| formula | theory | remark | V$_{th}$ shift [V] |
|---|---|---|---|
| amorphous SiO$_2$/HfO$_2$ stack with an oxide layer whose cations are 75% scandium and 25% uranium | ML-DFT-r2SCAN | a learned potential made the glass; this method failed a lab check; the HfO2 is largely crystalline | -0.14 |
| amorphous SiO2/HfO2 with an oxide layer of 75% Pb and 25% Te | ML-DFT-r2SCAN | a learned potential made the glass; this method failed a lab check; the HfO2 is largely crystalline | -0.85 |
| amorphous SiO2/HfO2 with an oxide layer of 75% Ba and 25% Li | ML-DFT-r2SCAN | a learned potential made the glass; this method failed a lab check; the HfO2 is largely crystalline | -1.30 |
| amorphous SiO2/HfO2 with an oxide layer of 50% Na and 50% W | ML-DFT-r2SCAN | a learned potential made the glass; this method failed a lab check; the HfO2 is largely crystalline | -1.01 |
| amorphous SiO$_2$/HfO$_2$ stack with an oxide layer whose cations are 75% calcium and 25% gallium | ML-DFT-r2SCAN | a learned potential made the glass; this method failed a lab check; the HfO2 is largely crystalline | -0.66 |
| amorphous SiO$_2$/HfO$_2$ stack with an oxide layer whose cations are 50% calcium and 50% technetium | ML-DFT-r2SCAN | a learned potential made the glass; this method failed a lab check; the HfO2 is largely crystalline | -0.57 |
| amorphous SiO2/HfO2 with an oxide layer of 75% Ga and 25% Sn | ML-DFT-r2SCAN | a learned potential made the glass; this method failed a lab check; the HfO2 is largely crystalline | 0.08 |
| amorphous SiO$_2$/HfO$_2$ stack with an oxide layer whose cations are 75% neodymium and 25% phosphorus | ML-DFT-r2SCAN | a learned potential made the glass; this method failed a lab check; the HfO2 is largely crystalline | -0.49 |